Estimated by a model fitted to DFT

At the ML-estimated HSE level, Ti on Si's site next to interstitial Si in diamond cubic Si (Fd-3m) (remark: shallow levels aren't counted) shows a (−/0) charge transition level above the VBM of 1.13 eV.

At the ML-HSE level, the complex formed by the O self-interstitial and a substitutional P impurity at the Al site in sapphire (alumina) (remark: shallow levels aren't counted) shows a (6−/4−) charge transition level above the VBM of 7.8 eV.

According to surrogate HSE, the complex formed by the Hf vacancy and a substitutional P impurity at the O site in o-hafnium oxide (Pca2_1) (remark: shallow levels aren't counted) has a (5−/3−) charge transition level above the VBM of 3.8 eV.

At the ML-estimated HSE level, the complex formed by the O self-interstitial and an interstitial Cu atom in low quartz (silica) (remark: shallow levels aren't counted) shows a (+/2+) charge transition level above the VBM of 0.74 eV.